Y0.5La0.5AlO3/LaGaO3 heterostructure, (001) orientation, at the in-plane lattice constant of SrTiO3
functional: an ML model of a dielectric-dependent hybrid + spin-orbit coupling
remark: this method failed a lab check
valence band offset (first layer relative to the second layer): -0.06 eV

tetragonal AgNiAsO4 (P4122), neutral O vacancy defect, under oxygen-rich conditions
functional: ML-r²SCAN+U
ΔEf: 2.78 eV

Si(110) with a PtSn2 overlayer, with Li segregation
functional: ML-r2SCAN
interfacial energy σ: 0.44 J m⁻²

tetragonal NaNi2AlO4 (I-42m), substitutional Mg impurity at the Na site
functional: ML-r²SCAN with HSE06 band edges
remark: further charges may be stable
(0/+) donor level above the valence band: 3.08 eV